Learned estimates of DFT results for materials that may not exist (not first-principles results).

[ML-DFT-r2SCAN] hexagonal GaFeB (space group P-6m2): figure of merit ρλ along the optimal transport axis = 16.1 ×10⁻¹⁶ Ω m²
[ML-DFT-r2SCAN] LaNiRhGaSb (space group P4/nmm): figure of merit ρλ along the optimal transport axis = 13.9 ×10⁻¹⁶ Ω m²
[ML-DFT-r2SCAN] NiRh2Te2 (space group Ibam): figure of merit ρλ along the optimal transport axis = 21.7 ×10⁻¹⁶ Ω m²
[ML-DFT-r2SCAN] orthorhombic CdSr3Na3 (space group Imm2): figure of merit ρλ along the optimal transport axis = 22.5 ×10⁻¹⁶ Ω m²